# Values estimated by a neural network for possibly hypothetical materials (not simulated directly)

Calculations on the BaWO4(001) (scheelite type)–Rh(001) interface with ML-r²SCAN+rVV10 (remark: this method failed a lab check) yield a work of separation of 0.98 J/m^2.
Calculations on the NaCl(110) (rock salt type)–K(110) interface with ML-r²SCAN+rVV10 (remark: this method failed a lab check) yield a work of separation of 0.24 J/m^2.
Calculations on the MoO2(010) (tugarinovite type)–Co(0001) interface with ML-r²SCAN+rVV10 (remark: this method failed a lab check) yield a work of separation of 1.94 J/m^2.
With ML-r²SCAN+rVV10, we obtain for the WO2(111) (tugarinovite type)–RuAl(110) interface (remark: this method failed a lab check) a work of separation of 2.19 J/m^2.
Calculations on the TaN(10−10) (tungsten carbide structure)–Li(110) interface with ML-r²SCAN+rVV10 (remark: this method failed a lab check) yield a work of separation of 2.13 J/m^2.
With ML-r²SCAN+rVV10, we obtain for Ru(0001) on B-ended MgB2(10−14) (aluminium diboride structure) (remark: this method failed a lab check) a work of separation of 3.59 J/m^2.
With ML-r²SCAN+rVV10, we obtain for the SrVO3(110) (cubic perovskite type)–RuAl(110) interface (remark: this method failed a lab check) a work of separation of 1.59 J/m^2.
With ML-r²SCAN+rVV10, we obtain for the TiSi2(001) (C49 structure)–Ca(001) interface (remark: this method failed a lab check) a work of separation of 1.78 J/m^2.